Estimates from a network trained on simulations for real and hypothetical materials (not first-principles results)

[ML-r²SCAN+rVV10] K2SiC23NAsF12 (space group P1): cohesive energy (E_coh) = 6.22 eV atom⁻¹
[ML-r2SCAN meta-GGA] Sc3Zr3P2 (space group Cmcm): cohesive energy (E_coh) = 5.37 eV atom⁻¹
[ML-r2SCAN meta-GGA] Fe2NiCoLa6 (space group R3): cohesive energy (E_coh) = 4.14 eV atom⁻¹
[ML-r2SCAN meta-GGA] Pd3PtSe6 (space group R3): cohesive energy (E_coh) = 3.59 eV atom⁻¹
[ML-r2SCAN meta-GGA] Ba3Ge9In2 (space group Immm): cohesive energy (E_coh) = 3.61 eV atom⁻¹
[ML-r2SCAN meta-GGA] ScSrTeO6 (space group P312): cohesive energy (E_coh) = 5.05 eV atom⁻¹
[ML-r2SCAN meta-GGA] ZrBa3O5 (space group P4/ncc): cohesive energy (E_coh) = 6.04 eV atom⁻¹
[ML-r2SCAN meta-GGA] HfSrN3 (space group C2/m): cohesive energy (E_coh) = 5.61 eV atom⁻¹
[ML-r2SCAN meta-GGA] Pd2La3B2C3 (space group I4/mmm): cohesive energy (E_coh) = 6.04 eV atom⁻¹
[ML-r2SCAN meta-GGA] MoHf15Y16O56 (space group R-3m): cohesive energy (E_coh) = 7.45 eV atom⁻¹
[ML-r2SCAN meta-GGA] Ni2Hf3Zn (space group Pmc21): cohesive energy (E_coh) = 5.33 eV atom⁻¹
[ML-r2SCAN meta-GGA] CeGe3N5 (space group P212121): cohesive energy (E_coh) = 4.92 eV atom⁻¹
[ML-r2SCAN meta-GGA] HgScLa (space group P4/nmm): cohesive energy (E_coh) = 3.26 eV atom⁻¹
[ML-r2SCAN meta-GGA] Ra2BiB2O6 (space group C2/m): cohesive energy (E_coh) = 5.67 eV atom⁻¹
[ML-r2SCAN meta-GGA] W4ZrY7N16 (space group P-1): cohesive energy (E_coh) = 6.57 eV atom⁻¹
[ML-r²SCAN+rVV10] TiY2AsN (space group Fmmm): cohesive energy (E_coh) = 5.76 eV atom⁻¹
[ML-r2SCAN meta-GGA] CdLi6Ge3Se2O8 (space group C2): cohesive energy (E_coh) = 4.29 eV atom⁻¹
[ML-r2SCAN meta-GGA] Ca2NiCr4B4 (space group Fmmm): cohesive energy (E_coh) = 4.55 eV atom⁻¹
[ML-r2SCAN meta-GGA] Pb3Cu4Mn4SrSe12 (space group P4/mmm): cohesive energy (E_coh) = 3.56 eV atom⁻¹
[ML-r²SCAN+rVV10] Ni9Fe2Zr (space group P-6m2): cohesive energy (E_coh) = 5.13 eV atom⁻¹
[ML-r2SCAN meta-GGA] La7Zn9Co4Pd3 (space group Imma): cohesive energy (E_coh) = 3.49 eV atom⁻¹
[ML-r2SCAN meta-GGA] AgPd6 (space group Immm): cohesive energy (E_coh) = 3.91 eV atom⁻¹
[ML-r2SCAN meta-GGA] SnMnSr2O6 (space group Fm-3m): cohesive energy (E_coh) = 5.25 eV atom⁻¹
[ML-r2SCAN meta-GGA] Ru3O4 (space group P2/m): cohesive energy (E_coh) = 5.28 eV atom⁻¹
[ML-r²SCAN+rVV10] FrSc(SeO4)2 (space group P-3): cohesive energy (E_coh) = 4.49 eV atom⁻¹
[ML-r²SCAN+rVV10] HfPu3Rb4S8 (space group R-3m): cohesive energy (E_coh) = 4.78 eV atom⁻¹
[ML-r2SCAN meta-GGA] Fe2CrMg3H13 (space group Cmcm): cohesive energy (E_coh) = 2.71 eV atom⁻¹
[ML-r²SCAN+rVV10] BiAlTe3 (space group Cmc21): cohesive energy (E_coh) = 3.12 eV atom⁻¹
[ML-r²SCAN+rVV10] EuB2Se4 (space group Cccm): cohesive energy (E_coh) = 4.53 eV atom⁻¹
[ML-r2SCAN meta-GGA] ZnSc2C (space group Cmcm): cohesive energy (E_coh) = 4.79 eV atom⁻¹
[ML-r²SCAN+rVV10] AuLaOSe (space group P21): cohesive energy (E_coh) = 5.56 eV atom⁻¹
[ML-r2SCAN meta-GGA] Pt2Sn2Zn9Mn4Sc2 (space group P4/mmm): cohesive energy (E_coh) = 3.07 eV atom⁻¹